Estimated by a model fitted to DFT

surrogate HSE06 run on zincblende SiGe, nearest-neighbor Sn_Ge–F_Ge pair, atomically ordered alloy finished: binding energy (positive if bound) for neutral defects = 0.49 eV
ML-predicted HSE06 run on 2H-WSe₂ [P6₃/mmc, hexagonal], nearest-neighbor C_W–Br_Se pair finished: binding energy (positive if bound) for Fermi energy at the valence band edge = 0.19 eV
ML-predicted HSE06 run on GaP, nearest-neighbor V_Ga–Mg_Ga pair (remark: shallow levels aren't counted) finished: triple acceptor level (3-/2-) above Ev = 1.18 eV
surrogate HSE06 run on monoclinic HfO2 [P21/c], Ag on Hf's site next to Sc on Hf's site (remark: shallow levels aren't counted) finished: transition level (4-/3-) above Ev = 2.34 eV